Estimated by a model fitted to DFT

[ML-predicted hybrid DFT (HSE06)] zinc-blende InP, substitutional F impurity at the P site neighboring a missing P atom (remark: shallow levels aren't counted): transition level ε(0/-1) measured from the VBM = 1.23 eV
[estimated hybrid DFT (HSE06)] 3C-SiC (F-43m), Hf on Si's site next to O on C's site (remark: shallow levels aren't counted): transition level ε(+2/+1) measured from the VBM = 1.67 eV
[surrogate hybrid DFT (HSE06)] BN (F-43m, No. 216), substitutional Sb impurity at the B site neighboring C in an interstitial position (remark: shallow levels aren't counted): transition level ε(-1/-2) measured from the VBM = 5.48 eV
[ML-predicted hybrid DFT (HSE06)] beta-Si3N4, substitutional Cd impurity at the Si site neighboring O in an interstitial position (remark: shallow levels aren't counted): transition level ε(-1/-2) measured from the VBM = 1.92 eV
[surrogate hybrid DFT (HSE06)] ferroelectric orthorhombic HfO2, substitutional Be impurity at the Hf site neighboring a substitutional Y impurity at the Hf site (remark: shallow levels aren't counted): transition level ε(-1/-3) measured from the VBM = 1.87 eV
[ML-predicted hybrid DFT (HSE06)] bixbyite Sc2O3, substitutional Re impurity at the Sc site neighboring a substitutional S impurity at the O site (remark: shallow levels aren't counted): transition level ε(-1/-2) measured from the VBM = 5.27 eV
[ML-estimated hybrid DFT (HSE06)] alpha-GaN, substitutional F impurity at the N site neighboring O in an interstitial position (remark: shallow levels aren't counted): transition level ε(+2/0) measured from the VBM = 0.79 eV
[estimated hybrid DFT (HSE06)] α-Al2O3 (R-3c, No. 167), substitutional Mn impurity at the Al site neighboring a substitutional Nb impurity at the Al site (remark: shallow levels aren't counted): transition level ε(+2/+1) measured from the VBM = 2.37 eV
[estimated hybrid DFT (HSE06)] indium gallium zinc oxide InGaZnO4 (P2/m, No. 10), substitutional P impurity at the Zn site neighboring vanadium in an interstitial position, chemically ordered alloy (remark: shallow levels aren't counted): transition level ε(+6/+5) measured from the VBM = 1.15 eV
[ML-hybrid DFT (HSE06)] monoclinic ZrO2, missing Zr atom neighboring Ni in an interstitial position (remark: shallow levels aren't counted): transition level ε(-3/-4) measured from the VBM = 4.39 eV
[estimated hybrid DFT (HSE06)] cubic Y2O3, substitutional Fe impurity at the Y site neighboring a missing Y atom (remark: shallow levels aren't counted): transition level ε(+2/+1) measured from the VBM = 0.63 eV
[ML-predicted hybrid DFT (HSE06)] zinc-blende SiGe (F-43m, No. 216), substitutional As impurity at the Si site neighboring Fe in an interstitial position, chemically ordered alloy (remark: shallow levels aren't counted): transition level ε(+2/+1) measured from the VBM = 0.14 eV
[estimated hybrid DFT (HSE06)] sinoite (Si2N2O), substitutional C impurity at the O site neighboring a substitutional S impurity at the N site (remark: shallow levels aren't counted): transition level ε(+2/+1) measured from the VBM = 0.2 eV
[ML-estimated hybrid DFT (HSE06)] c-In2O3, substitutional N impurity at the O site neighboring Ni in an interstitial position (remark: shallow levels aren't counted): transition level ε(+3/+1) measured from the VBM = 0.84 eV
[estimated hybrid DFT (HSE06)] rutile GeO2, substitutional Hf impurity at the Ge site neighboring a substitutional In impurity at the Ge site (remark: shallow levels aren't counted): transition level ε(+1/0) measured from the VBM = 0.04 eV
[estimated hybrid DFT (HSE06)] MgO (Fm-3m), P on O's site next to interstitial Li (remark: shallow levels aren't counted): transition level ε(+2/+1) measured from the VBM = 1.87 eV